ML estimates for materials that may not exist (not calculations):

When AsLi₃O₄ (#218) is calculated with ML-HSE06, the estimated SOC-corrected band gap is 6.4 eV.